Learned estimates of DFT results for materials that may not exist

## Ag alloyed with Mn (T = 700 K)
ML-r2SCAN results
free energy of segregation to grain boundaries: -0.01 eV

## Ti5CS4 (R-3m, #166)
ML-r2SCAN results
formation energy: -1.49 eV per atom

## In0.625Al0.375As0.75Sb0.25/In0.0625Ga0.9375Sb interface on GaSb(001)
ML-HSE06 + SOC results
remark: this method failed a lab check
hole barrier from the first layer into the second: -0.53 eV

## Sn2Te (Cmcm, #63)
ML-r²SCAN+D4 results
bulk modulus: 32.6 GPa

## NbS2/single-layer h-BN junction
ML-r²SCAN+rVV10 results
unrelaxed work of separation: 0.29 J/m²

## TlAgB22H31O6 (P21)
ML-r²SCAN+rVV10 results
bulk modulus: 13.3 GPa

## cubic ruthenium ditelluride, interstitial F atom, in the growth limit that most favours this defect
ML-r²SCAN with HSE06 band edges results
remark: further charges may be stable
formation energy with Fermi level in mid gap: 1.34 eV

## Ti4MoN5 (I4/m, #87)
ML-r2SCAN results
estimated band gap: 0.00 eV

## Sc5YPt6 (Cmmm, #65)
ML-r2SCAN results
estimated band gap: 0.00 eV

## Ti2Co6Rh (C2/m)
ML-r2SCAN results
formation energy: -0.21 eV per atom

## NdNiP (P-6m2)
ML-r2SCAN results
plasma frequency: 3.47 eV

## elemental rhodium, dilute limit of Cu doping
ML-r2SCAN results
heat of solution from its element: 0.30 eV